# Predictions of a model fitted to DFT for real and hypothetical materials (not simulated directly)

Formula; Theory; Remark; Mass density (ρ) [g cm⁻³]
amorphous Ni36Al30B20Ba14 oxide; ML-r2SCAN+rVV10; a learned potential made the glass; 3.97
a-Ba–K–O (43.8 at.% Ba, 8.3 at.% K and 47.9 at.% O); ML-r2SCAN+rVV10; a learned potential made the glass; 5.25
amorphous Zr45Hf32La23 oxide; ML-r2SCAN+rVV10; a learned potential made the glass; 6.89
MoCaB metallic glass (atomic ratio Mo:Ca:B = 73:14:13); ML-r²SCAN; a learned potential made the glass; 7.48
a-CoPN (atomic ratio Co:P:N = 65:6:29); ML-r²SCAN; a learned potential made the glass; 7.25
a-Si–Al–Zr–P–O (12.3 at.% Si, 9.6 at.% Al, 8.6 at.% Zr, 3.8 at.% P and 65.7 at.% O); ML-r2SCAN+rVV10; a learned potential made the glass; 3.21
a-Al–Ti–O (18.2 at.% Al, 18.2 at.% Ti and 63.6 at.% O); ML-r2SCAN+rVV10; a learned potential made the glass; 3.60
a-Ta–Y–Ti–O (22.2 at.% Ta, 7.4 at.% Y, 1.2 at.% Ti and 69.1 at.% O); ML-r2SCAN+rVV10; a learned potential made the glass; 7.18
a-Pb–Ca–Y–O (24.3 at.% Pb, 13.8 at.% Ca, 9.5 at.% Y and 52.4 at.% O); ML-r2SCAN+rVV10; a learned potential made the glass; 6.45
amorphous Fe70B17Zr13; ML-r²SCAN; a learned potential made the glass; 7.23
a-Si–Y–Al–O–N (33 at.% Si, 6.5 at.% Y, 1.2 at.% Al, 22.5 at.% O and 36.7 at.% N); ML-r2SCAN+rVV10; a learned potential made the glass; 3.32
amorphous In5Te95; ML-r2SCAN+rVV10; a learned potential made the glass; 5.79
a-WTeSe (atomic ratio W:Te:Se = 32:29:39); ML-r2SCAN+rVV10; a learned potential made the glass; 7.31
ZnP metallic glass (atomic ratio Zn:P = 77:23); ML-r²SCAN; a learned potential made the glass; 5.72
amorphous Y39Ta36Al25 oxynitride with 18% N; ML-r2SCAN+rVV10; a learned potential made the glass; 6.30
a-Si–B–O–N (22.1 at.% Si, 19.6 at.% B, 28 at.% O and 30.3 at.% N); ML-r2SCAN+rVV10; a learned potential made the glass; 2.35